Read every value below as a machine-learned estimate of what the stated method would give, not as a calculation or measurement. Some random noise has been added.

If you need the segregation energy (negative when the best interface site is more stable than a site inside the semiconductor) for an interstitial Ti atom at the buried interface of Sc-covered Ge(001) (remark: an idealized interface), ML-predicted r2SCAN gives -1.3 eV.
Note on an extra Ti atom between lattice sites at the interface of Pt2Ge on Ge(001) (remark: an idealized interface): segregation energy (best interface site versus semiconductor bulk, negative values favour pile-up) with ML-predicted r2SCAN is -2.4 eV.
This section concerns an interface between amorphous Y0.8Sr0.2O1.4 and Si(001) containing Be on a host lattice site (remark: an idealized interface; a learned potential made the glass), whose dopant segregation energy in ML-predicted r2SCAN is about -1.0 eV.
ML-predicted r2SCAN dopant segregation energy (positive if the dopant prefers the semiconductor interior to every interface site) for the Fe_i defect at an interface site in the Ti5Ge3/SiGe(110) stack (remark: an idealized interface): -2.2 eV.
At the ML-predicted r2SCAN level, the best-site segregation energy (interface minus semiconductor interior) for substitutional B on the Ge site where Pd5B2 meets Ge(001) (remark: an idealized interface) is -0.4 eV.
Our ML-predicted r2SCAN estimate of the best-site segregation energy (interface minus semiconductor interior) for the W_i defect at the Si(111) face beneath a layer of TiOs (remark: an idealized interface) is -2.6 eV.
Q: What is the ML-predicted r2SCAN interfacial segregation energy for Bi at a site normally held by Ge at the plane of contact between alpha-FeSi2 and Ge(001) (remark: an idealized interface)? A: -1.6 eV.
With ML-predicted r2SCAN, the bulk-to-interface transfer energy (dopant energy at the best interface site minus that in the semiconductor) for Sn occupying one Si site at the interface of Hf3Si2 (U3Si2 type) on Si(111) (remark: an idealized interface) is -0.4 eV.
As for an interface between TaMoN and SiGe(110) containing substitutional B (remark: an idealized interface), the segregation energy (best interface site versus semiconductor bulk, negative values favour pile-up) with ML-predicted r2SCAN comes out at -0.8 eV.
The short answer is that the ML-predicted r2SCAN best-site segregation energy for ZrRh3 on Si(001) with Al substituting for Si at the interface (remark: an idealized interface) is -1.5 eV.
ML-predicted r2SCAN best-site segregation energy (interface minus semiconductor interior) for substitutional Be on the Si site at an interface site in the TiCu2Al/Si(111) stack (remark: an idealized interface): -2.0 eV.
Density functional theory with ML-predicted r2SCAN puts the segregation energy (energy change on moving the dopant from inside the semiconductor to its most stable interface site) for a single vanadium interstitial at the Pt/Ge(111) interface (remark: an idealized interface) at about -2.8 eV.
In ML-predicted r2SCAN, the dopant segregation energy (positive if the dopant prefers the semiconductor interior to every interface site) associated with W on Ge(001) with an interstitial Au atom at the interface (remark: an idealized interface) is -2.3 eV.
